Al3Au5Sr2 (Ibam, no. 72); ML-r2SCAN; average interband dielectric loss factor ε″ over the 800–2500 nm band: 50.3
ZnAgPtY (F-43m, no. 216); ML-r2SCAN; average interband dielectric loss factor ε″ over the 800–2500 nm band: 37.8
Ir4Pd2Gd2B (P6_3mc, no. 186); ML-r2SCAN; average interband dielectric loss factor ε″ over the 800–2500 nm band: 43.9
LaSiTe (I4/mmm, no. 139); ML-r2SCAN+rVV10; average interband dielectric loss factor ε″ over the 800–2500 nm band: 9.5
Y8Ge3SnSe3 (P-3m1, no. 164); ML-r2SCAN+rVV10; average interband dielectric loss factor ε″ over the 800–2500 nm band: 16.9
V4Hf5 (C2/m); ML-r2SCAN; average interband dielectric loss factor ε″ over the 800–2500 nm band: 40.2
U20Si16C3 (P6/mmm); ML-r2SCAN; average interband dielectric loss factor ε″ over the 800–2500 nm band: 40.4
Si3TaTe8 (R-3m, no. 166); ML-r2SCAN+rVV10; average interband dielectric loss factor ε″ over the 800–2500 nm band: 10.2
Rh10Fe6Mg6YLa (Amm2, no. 38); ML-r2SCAN; average interband dielectric loss factor ε″ over the 800–2500 nm band: 38.6
LaCu4Au3 (P-1); ML-r2SCAN; average interband dielectric loss factor ε″ over the 800–2500 nm band: 46.5
TiPd3Ba2Sb4 (P-4m2, no. 115); ML-r2SCAN+rVV10; average interband dielectric loss factor ε″ over the 800–2500 nm band: 17.8
Sn8Co2Sr (Cccm, no. 66); ML-r2SCAN; average interband dielectric loss factor ε″ over the 800–2500 nm band: 48.0
GaAl2Ir4Zr (P4/mmm, no. 123); ML-r2SCAN; average interband dielectric loss factor ε″ over the 800–2500 nm band: 15.1
Ni18Ga6Mn4CaBa (P-62m, no. 189); ML-r2SCAN; average interband dielectric loss factor ε″ over the 800–2500 nm band: 42.8
YAl4 (P21/m); ML-r2SCAN; average interband dielectric loss factor ε″ over the 800–2500 nm band: 51.6
PtIrLa2C (P4/mmm, no. 123); ML-r2SCAN; average interband dielectric loss factor ε″ over the 800–2500 nm band: 13.6
Mg4Co2Al3 (C2/m, no. 12); ML-r2SCAN; average interband dielectric loss factor ε″ over the 800–2500 nm band: 32.6
CdAl3Ta3Gd (R3m, no. 160); ML-r2SCAN; average interband dielectric loss factor ε″ over the 800–2500 nm band: 36.6
MgAuIn6 (P4/mmm); ML-r2SCAN; average interband dielectric loss factor ε″ over the 800–2500 nm band: 78.5
Ni4Tl3Ge (I4/mmm, no. 139); ML-r2SCAN; average interband dielectric loss factor ε″ over the 800–2500 nm band: 32.1
Ag5Cu5S12 (Imm2, no. 44); ML-r2SCAN; average interband dielectric loss factor ε″ over the 800–2500 nm band: 15.6
Au4RuIr2Mo4Sc10 (I4mm, no. 107); ML-r2SCAN; average interband dielectric loss factor ε″ over the 800–2500 nm band: 44.3
Li10Hf9Ge8Au6 (P4/mbm); ML-r2SCAN; average interband dielectric loss factor ε″ over the 800–2500 nm band: 25.0
PdFeSrGe2 (P4/nmm, no. 129); ML-r2SCAN; average interband dielectric loss factor ε″ over the 800–2500 nm band: 37.6